Predictions of a model fitted to DFT.

LaMg₃(100) contact to Ba₂ZrO₄(001) / ML-r2SCAN+rVV10 with HSE06 band edges (remark: this method failed a lab check) / φBn: 0.26 eV
LaCu₂(101̄1) contact to Bi₁₂SiO₂₀(110) / ML-r2SCAN+rVV10 with HSE06 band edges (remark: this method failed a lab check) / φBn: 0.71 eV
Pt₂Si(100) contact to BeS(110) / ML-r2SCAN+rVV10 with HSE06 band edges (remark: this method failed a lab check) / φBn: 1.82 eV
VRh₃(110) contact to cubic ZnS(110) / ML-r2SCAN+rVV10 with HSE06 band edges (remark: this method failed a lab check) / φBn: 1.45 eV
NbSb₂(001) contact to CuInO₂(112̄0) / ML-r2SCAN+rVV10 with HSE06 band edges (remark: this method failed a lab check) / φBn: 0.22 eV
TiC(100) contact to ScPO₄(100) / ML-r2SCAN+rVV10 with HSE06 band edges (remark: this method failed a lab check) / φBn: 2.41 eV
tetragonal YSi₂(001) contact to AlAs(100), coincidence cell 2 / ML-r2SCAN+rVV10 with HSE06 band edges (remark: this method failed a lab check) / φBn: 1.05 eV
Pt(100) contact to Mg₂V₂O₇(001) / ML-r2SCAN+rVV10 with HSE06 band edges (remark: this method failed a lab check) / φBn: 0.82 eV
Co₂FeAl(110) contact to hexagonal GaN(101̄0) / ML-r2SCAN+rVV10 with HSE06 band edges (remark: this method failed a lab check) / φBn: 1.29 eV
ThRh₃(110) contact to cubic ZnS(110) / ML-r2SCAN+rVV10 with HSE06 band edges (remark: this method failed a lab check) / φBn: 1.54 eV
body-centered cubic W(111) contact to Pb₂ZrTiO₆(110) [perovskite (100)] / ML-r2SCAN+rVV10 with HSE06 band edges (remark: this method failed a lab check) / φBn: 0.73 eV
MnIr(112) contact to CaBr₂(110) / ML-r2SCAN+rVV10 with HSE06 band edges (remark: this method failed a lab check) / φBn: 2.75 eV
FePt(001) contact to CdSnP₂(100) / ML-r2SCAN+rVV10 with HSE06 band edges (remark: this method failed a lab check) / φBn: 0.52 eV
NbSe₂(0001) contact to AlInP₂(112) [zincblende (110)] / ML-r2SCAN+rVV10 with HSE06 band edges (remark: this method failed a lab check) / φBn: 1.39 eV
hexagonal La(0001) contact to SrZn₂P₂(0001) / ML-r2SCAN+rVV10 with HSE06 band edges (remark: this method failed a lab check) / φBn: 0.57 eV
Zr₅Te₄(100) contact to Y₂MoO₆(010) / ML-r2SCAN+rVV10 with HSE06 band edges (remark: this method failed a lab check) / φBn: 0.28 eV
P4/mmm FePd(001) on I-4 ZnIn2Te4(001), fit 2 / ML-r2SCAN+rVV10 with HSE06 band edges (remark: this method failed a lab check) / φBn: 0.73 eV
Im-3m V(111) on Pnma SrZrO3(010), fit 3 / ML-r2SCAN+rVV10 with HSE06 band edges (remark: this method failed a lab check) / φBn: 1.34 eV
Pm-3m MgAg(110) on Pm-3m SrTiO3(100) / ML-r2SCAN+rVV10 with HSE06 band edges (remark: this method failed a lab check) / φBn: 0.14 eV
I4/mmm Pt2Si(101) on P63mc AlN(10-10) / ML-r2SCAN+rVV10 with HSE06 band edges (remark: this method failed a lab check) / φBn: 3.24 eV
Pm-3m RuAl(110) on P213 TiOSe(110) / ML-r2SCAN+rVV10 with HSE06 band edges (remark: this method failed a lab check) / φBn: 0.39 eV
Pm-3m SrTl(110) on Pnma La2TiO5(100) / ML-r2SCAN+rVV10 with HSE06 band edges (remark: this method failed a lab check) / φBn: 0.72 eV
Bi(011̄2) contact to SrZnO₂(101) / ML-r2SCAN+rVV10 with HSE06 band edges (remark: this method failed a lab check) / φBn: 1.87 eV
Fe₃Al(110) contact to BaSb₂O₆(101̄1) / ML-r2SCAN+rVV10 with HSE06 band edges (remark: this method failed a lab check) / φBn: 0.61 eV
NbAs(001) contact to PbF₂(111), coincidence cell 2 / ML-r2SCAN+rVV10 with HSE06 band edges (remark: this method failed a lab check) / φBn: 2.00 eV
Im-3m Nb(100) on P63/mmc MoS2(0001) / ML-r2SCAN+rVV10 with HSE06 band edges (remark: this method failed a lab check) / φBn: 0.68 eV
P63/mmc Zn(0001) on P63mc ZnO(10-10) / ML-r2SCAN+rVV10 with HSE06 band edges (remark: this method failed a lab check) / φBn: 0.07 eV
LiZn(100) contact to Dy₂O₃(110) / ML-r2SCAN+rVV10 with HSE06 band edges (remark: this method failed a lab check; 4f levels left out) / φBn: 1.35 eV
Ca(110) contact to AgSbF₆(110) / ML-r2SCAN+rVV10 with HSE06 band edges (remark: this method failed a lab check) / φBn: 0.01 eV
LaB₆(111) contact to hexagonal GaN(0001)A, coincidence cell 2 / ML-r2SCAN+rVV10 with HSE06 band edges (remark: this method failed a lab check) / φBn: 0.93 eV
V(110) contact to Ca₂Nb₂O₇(110) / ML-r2SCAN+rVV10 with HSE06 band edges (remark: this method failed a lab check) / φBn: 0.40 eV
Ti₃Al(101̄0) contact to Li₂Te(111) / ML-r2SCAN+rVV10 with HSE06 band edges (remark: this method failed a lab check) / φBn: 0.67 eV